Surrogate-model predictions

[ML-estimated r2SCAN+rVV10] Ni (001)–CaMoO4 (112) (scheelite type) interface (remark: this method failed a lab check: a work of adhesion's change between two substrates): ideal work of separation = 1.18 J m-2
[ML-estimated r2SCAN+rVV10] P4/mbm V3B2(100) on P4/mmm BaNb4O6(001): ideal work of separation = 2.96 J m-2
[ML-estimated r2SCAN+rVV10] trigonal Mg3Nb6O11 (0001)/monoclinic GdNbO4 (110) junction: ideal work of separation = 2 J m-2
[ML-estimated r2SCAN+rVV10] cubic HfIr3 (100)/rhombohedral MoB2 (10-14) junction: ideal work of separation = 4.67 J m-2
[ML-estimated r2SCAN+rVV10] Im-3m Cr(100) on R-3m Sr3P2O8(01-12) (remark: this method failed a lab check: work of separation): ideal work of separation = 0.93 J m-2
[ML-estimated r2SCAN+rVV10] orthorhombic ZrTe5 (021)/cubic ScPt (110) junction: ideal work of separation = 1.56 J m-2
[ML-estimated r2SCAN+rVV10] cubic Yb (110)/tetragonal Ba2SnO4 (001) junction (remark: this method failed a lab check: work of separation): ideal work of separation = 0.72 J m-2
[ML-estimated r2SCAN+rVV10] orthorhombic Zr3AlN (001)/hexagonal V2GaC (0001) junction: ideal work of separation = 3.79 J m-2
[ML-estimated r2SCAN+rVV10] orthorhombic PtGe2 (110)/hexagonal WS2 (0001) junction (remark: this method failed a lab check: work of separation): ideal work of separation = 0.29 J m-2
[ML-estimated r2SCAN+rVV10] orthorhombic YCuS2 (101)/orthorhombic Cs2S3 (010) junction: ideal work of separation = 0.59 J m-2
[ML-estimated r2SCAN+rVV10] cubic ScAl3 (111)/cubic Au (100) junction: ideal work of separation = 3.07 J m-2
[ML-estimated r2SCAN+rVV10] P-421m AgYTe2(101) on R-3m GaGeTe(0001): ideal work of separation = 0.23 J m-2
[ML-estimated r2SCAN+rVV10] P21/m MoTe2(001) on Im-3m Fe(110): ideal work of separation = 1.63 J m-2
[ML-estimated r2SCAN+rVV10] tetragonal Sn (110)/orthorhombic FeP2 (010) junction (remark: this method failed a lab check: work of separation): ideal work of separation = 1.46 J m-2
[ML-estimated r2SCAN+rVV10] Fd-3m La2Hf2O7(110) on F-43m TiNiSn(110): ideal work of separation = 1.19 J m-2
[ML-estimated r2SCAN+rVV10] cubic Li3Sb (100)/hexagonal CdS (10-10) junction: ideal work of separation = 0.98 J m-2
[ML-estimated r2SCAN+rVV10] hexagonal Zr5Si3 (10-10)/cubic HoS (100) junction: ideal work of separation = 2.09 J m-2
[ML-estimated r2SCAN+rVV10] tetragonal TiAl3 (001)/tetragonal ZrS (001) junction: ideal work of separation = 1.47 J m-2
[ML-estimated r2SCAN+rVV10] SiO2 (110) (I-42d)/cubic BeS (110) junction: ideal work of separation = 1.31 J m-2
[ML-estimated r2SCAN+rVV10] cubic La2Zr2O7 (110)/cubic ThO2 (111) junction: ideal work of separation = 0.86 J m-2
[ML-estimated r2SCAN+rVV10] cubic ScSb (100)/cubic GeTe (100) junction (remark: this method failed a lab check: work of separation): ideal work of separation = 1.16 J m-2
[ML-estimated r2SCAN+rVV10] cubic Au (110)/orthorhombic BaAg2 (011) junction: ideal work of separation = 1.93 J m-2
[ML-estimated r2SCAN+rVV10] cubic Na (110)/hexagonal TaB2 (0001) junction: ideal work of separation = 1.79 J m-2
[ML-estimated r2SCAN+rVV10] W (111) (Im-3m)/rhombohedral Sr2NI (10-14) junction (remark: this method failed a lab check: work of separation): ideal work of separation = 1.8 J m-2
[ML-estimated r2SCAN+rVV10] cubic FeRh (100)/hexagonal WN (10-10) junction: ideal work of separation = 4.55 J m-2
[ML-estimated r2SCAN+rVV10] cubic ZrN (100)/cubic ScS (100) junction: ideal work of separation = 1 J m-2
[ML-estimated r2SCAN+rVV10] cubic Ag (100)/hexagonal YCo5 (0001) junction: ideal work of separation = 2.65 J m-2
[ML-estimated r2SCAN+rVV10] hexagonal TaSi2 (10-10)/trigonal PtSe2 (0001) junction: ideal work of separation = 1.3 J m-2